Task: estimate the ML model of the study of a defect (r2SCAN, against HSE06's band edges) result for the H_i defect in tetragonal CaO4W (remark: further charges may be stable).
Answer: defect formation energy (DFE) with E_F at the center of the band gap, under defect-favoring growth conditions 1.03 eV

Task: estimate the ML-r2SCAN result for AgAlHfO4 (P21).
Answer: static relative permittivity 14.1

Task: estimate the ML-r2SCAN result for B2Ba2O6Zn (C2/m, #12).
Answer: heat of formation -2.72 eV per atom

Q: What does ML-r2SCAN+U give for CuNaO6Pt2 (Cmmm, #65)?
A: The compression modulus is 188 GPa.

Task: estimate the ML-r2SCAN+rVV10 result for amorphous 76Ta2O5-24Ga2O3 (mol%) (remark: a learned potential made the glass).
Answer: elastic modulus 89 GPa

Q: What does ML-r2SCAN+rVV10 give for the Ag2ScTe3 (10-1) surface (C2/m, #12)?
A: The work function is 5.40 eV.

Task: estimate the ML-r2SCAN+rVV10 with HSE06 band edges result for tetragonal Ba2OTe(001) deposited on tetragonal zinc germanium phosphide (100).
Answer: hole barrier from Ba2OTe into ZnGeP2 -0.47 eV

Q: What does ML-r2SCAN+rVV10 give for the Cd7Ga8MgP8S8 (001) surface (P-1, #2) (from the bulk band edges)?
A: The E_vac − E_VBM is 5.36 eV.

Task: estimate the ML-HSE06 + SOC result for GaAs0.625Sb0.375/InP on Si(001) (remark: this method failed a lab check).
Answer: electron barrier from GaAs0.625Sb0.375 into InP -0.27 eV

Task: estimate the ML model of a dielectric-dependent hybrid + SOC result for β-AlGaO3/β-AlIn0.25Ga0.75O3 on β-Ga2O3(010) (remark: this method failed a lab check).
Answer: hole barrier from β-AlGaO3 into β-AlIn0.25Ga0.75O3 0.08 eV

Task: estimate the ML-r2SCAN with HSE06's shift result for amorphous 81.7TeO2-14.2La2O3-4.1Al2O3 (mol%) (remark: a learned potential made the glass; this method failed a lab check).
Answer: predicted Tauc gap energy E_T 3.77 eV

Q: What does ML-PBEsol give for Ho6P4SSe (P4/nmm, #129)?
A: The intrinsic resistivity at 300 K is 15.9 micro-ohm cm.

Q: What does ML-r2SCAN+U+rVV10 give for Cl12Mo2W (P-31m, #162) (remark: without LO-TO splitting)?
A: The maximum zone-center phonon frequency (no LO-TO splitting) is 376 cm-1.

Q: What does ML-PBEsol give for the CaCuSi (10-13) surface (P63/mmc, #194)?
A: The work function is 3.33 eV.

Task: estimate the ML-r2SCAN result for amorphous 90.5ZnO-5.3La2O3-4.2SiO2 (mol%) (remark: a learned potential made the glass).
Answer: zero-frequency dielectric constant 13.8

Task: estimate the ML-HSE06 result for the (100) surface of Cs2Sn2O3 (I213) (from the bulk band edges).
Answer: E_vac − E_VBM 3.09 eV

Q: What does ML-r2SCAN+rVV10 give for a film of palladium(001) on rock salt-structured potassium chloride (110) (remark: this method failed a lab check)?
A: The work of separation is 0.66 J m-2.

Q: What does ML-r2SCAN give for Ag3Ca2Cu3Ge2 (P-3m1, #164)?
A: The intrinsic resistivity at 300 K is 18.4 micro-ohm cm.

Task: estimate the ML-r2SCAN+rVV10 with HSE06 band edges result for the Y_Ba defect in BaSe (Fm-3m, #225) (at the allowed chemical potentials that minimize its formation energy) (remark: further charges may be stable).
Answer: formation energy ΔE_f with the Fermi level at the center of the bandgap -0.84 eV

Q: What does ML-r2SCAN give for the (10-1) surface of La8Al3Ge9 (C2/m)?
A: The work function is 3.16 eV.

Q: What does ML-r2SCAN with hybrid band edges give for amorphous Zn0.9Hf0.1O1.1 on GaSb (remark: a learned potential made the glass; this method failed a lab check)?
A: The conduction-band offset ΔE_c (Zn0.9Hf0.1O1.1 minus GaSb) is 0.04 eV.

Q: What does ML-r2SCAN give for amorphous Si0.83Sr0.17O1.377N0.302 (remark: a learned potential made the glass)?
A: The formation energy per atom is -2.61 eV per atom.

Task: estimate the ML-r2SCAN result for F8LuNaZn2 (I422, #97).
Answer: m_h* 4.9 m_e

Task: estimate the ML-r2SCAN+rVV10 result for amorphous Ge7Sn6Te31Se56 (remark: a learned potential made the glass).
Answer: elastic modulus 16.6 GPa

Task: estimate the ML-r2SCAN+rVV10 with HSE06 band edges result for the Li_Ge defect in Au2CuGe4Rb5Te2 (P2, #3) (at the allowed chemical potentials that minimize its formation energy) (remark: further charges may be stable).
Answer: formation energy ΔE_f with the Fermi level at the center of the bandgap 0.89 eV

Q: What does ML-r2SCAN+rVV10 give for GaGe2KRb2S7 (R3, #146) (absolute temperature 300 K)?
A: The κ_lat without phonon-isotope scattering is 0.45 W/m·K.

Task: estimate the ML-PBEsol result for the Mo15Ti (110) surface (Cmmm, #65).
Answer: work function 4.11 eV

Q: What does ML-r2SCAN give for GeAs4Te7 (P-3m1)?
A: The predicted band gap is 0.39 eV.

Q: What does ML-r2SCAN give for the (110) surface of V4Ru5 (I4/mmm)?
A: The work function is 4.54 eV.

Q: What does ML-r2SCAN give for La22Zn18Fe4TcPd8 (Cm)?
A: The ħω_p is 1.64 eV.

Q: What does ML-r2SCAN+rVV10 give for P4/nmm BiOBr(001) on Pa-3 PtAs2(110) (remark: this method failed a lab check)?
A: The work of separation is 0.26 J m-2.

Q: What does ML-r2SCAN+U give for Cr2Mo2O17TaV3 (P-1, #2)?
A: The heat of formation is -2.39 eV per atom.